Estimates for ideal, clean interfaces

bct In(001)/kesterite-type Cu2ZnGeTe4(100) interface; estimated r²SCAN+rVV10 (remark: this method failed a lab check: work of separation); work of separation: 0.9 J/m2